ML estimates (not simulated directly):

| Crystal | Symmetry | Method | Remark | Result |
|---|---|---|---|---|
| (210) InSbSe surface | Pnma | ML-r2SCAN meta-GGA | - | ionization potential 5.4 eV |
| (0001) MgHg<sub>6</sub> surface | R-3 | ML-r2SCAN meta-GGA | - | surface energy 0.3 J/m² |
| Ti<sub>5</sub>W<sub>3</sub>Se<sub>5</sub> | R-3 | ML-r2SCAN meta-GGA | - | mean linear thermal expansion at 300 K 10 ppm/K |
| amorphous Si60Au20Ba20 oxide | - | ML-r2SCAN meta-GGA | a learned potential made the glass | static dielectric constant 8 |